Output of a DFT surrogate for possibly hypothetical materials (not simulated directly)

When Mg-site Li (Li_Mg) in monoclinic magnesium calcium oxide MgCa7O8 [Cm, No. 8] is calculated with ML-DD-RSH-CAM (remark: further charges may be stable), the E(0/-) - E_VBM is 1.83 eV.